Crystal	Symmetry	System	Theory	VBM depth below vacuum [eV]
Ga3SiCP3(120)	Pmn2_1, no. 31	-	ML-r2SCAN+rVV10	5.4
La4Si5P2OsO23(312)	P4/mmm, no. 123	-	ML-r²SCAN	5.3
BaGa3BSe7(010)	Pmn2_1, no. 31	-	ML-r²SCAN	5.4
SrPa2O6	P-31m	(0001) surface	ML-r2SCAN+rVV10	5.1